These calculated values have been blurred a little, so none is exact

approximate HSE06 predicts that H at an interstitial site immediately neighbouring a single Sr atom replacing La in hexagonal La2O3 (remark: the host may rearrange around Sr_La–H_i(+1); the host may rearrange around Sr_La(+1)) has a binding energy when E_F lies at the host's own trapped hole's level of 0.14 eV.
approximate HSE06 predicts that a nearest-neighbor pair of a vacant oxygen site and fluorine at an oxygen site in zircon, ZrSiO4 (remark: the host may rearrange around F_O(-1)) has a pair binding energy for a Fermi level at the host's own trapped electron's level of -0.26 eV.
approximate HSE06 gives the N-on-O substitution adjacent to substitutional Cl on the O site in cuprite Cu2O (remark: Cl_O–N_O(-1) has rearranged away from the named sites; Cl_O–N_O can rearrange into a lower defect) a charge-conserving binding energy for Cl_O(0) + N_O(-1) → Cl_O–N_O(-1) of 0.92 eV.
approximate HSE06 gives the Ga vacancy beside a Te_Sb substitution in zinc-blende GaSb a binding energy (positive if they attract) (between neutral defects) of 1.46 eV.
approximate HSE06 predicts that an O_C substitution next to O in place of one C atom in 4H-SiC (space group P63mc) has a binding energy (positive if they attract) (O_C(0) + O_C(0) → O_C–O_C(0)) of 1.35 eV.
approximate HSE06 predicts that Cl on S's site next to a vacancy of S in bulk 2H-WS2 has a pair binding energy (Cl_S(+1) + v_S(0) → Cl_S–v_S(+1)) of -0.05 eV.
approximate HSE06 predicts that a vacant O site as a nearest neighbour of the Ca_Zr substitutional defect in monoclinic ZrO2 (remark: the host may rearrange around Ca_Zr–v_O(+2); a lower state of Ca_Zr–v_O(+2) may be missing; the host may rearrange around Ca_Zr(0)) has a binding energy (positive if they attract) (Ca_Zr(0) + v_O(+2) → Ca_Zr–v_O(+2)) of 1.14 eV.
approximate HSE06 predicts that a complex of B occupying one Mg site and B at a site normally held by Mg at nearest-neighbour separation in MgO (space group Fm-3m) has a neutral-state association energy of 4.66 eV.